{"compound": "Ca1 Hf1 Si1", "space_group": "P-6m2", "system": "neutral Va_Si, Si-rich", "method": "ML-r2SCAN meta-GGA", "E_form [eV]": 2.98}